Values estimated by a neural network for possibly hypothetical materials (not calculations).

Q: What does ML-r2SCAN+U give for Sc2NbAg2RuAu2O8 (P-1)?
A: The mh* (DOS) is 2.76 mₑ.

Q: What does ML-r²SCAN give for KH3 (Fd-3m)?
A: The mh* (DOS) is 4.5 mₑ.

Task: estimate the ML-r²SCAN result for Mg5Al6Zn4Fe8Au12 (P-3m1).
Answer: interband ε2 at 2 eV 18.5

Q: What does ML-r²SCAN give for LiUO2(PO4) (R-3)?
A: The RI is 1.76.

Q: What does ML-r²SCAN give for Lu2NbGa (P4/mmm)?
A: The optical absorption per unit volume of a small spherical particle in water between 400 and 700 nm is 15.5 μm²/μm³.

Q: What does ML-r2SCAN+rVV10 give for RbKLiP (P-42m)?
A: The effective mass of electrons along the crystallographic c axis is 0.248 mₑ.

Q: What does ML-r2SCAN+rVV10 shifted to the HSE06 gap give for Fr3Hf2P5S18 (Fmm2)?
A: The ideal PCE at 0.5 μm absorber thickness (direct transitions only) is 1.9 %.

Q: What does ML-r²SCAN give for BaRa2P6W6O36 (P21) (at 300 K)?
A: The κL,c is 0.76 W/mK.

Q: What does ML-r2SCAN and HSE06 give for La2Al2ZnCuO8 (P2/m)?
A: The sum of infrared (IR) band intensities is 10536 km/mol.

Q: What does ML-r²SCAN give for Zr3C (R-3m)?
A: The spectral reflectance R(λ) at 650 nm is 48.7 %.

Q: What does ML-r²SCAN give for Ba3La(BO3)3 (Fdd2)?
A: The maximum phonon wavenumber is 1338 1/cm.

Q: What does ML-r2SCAN+rVV10 give for Sb4O6I (C2/m)?
A: The elastic stiffness constant C44 is 18.0 GPa.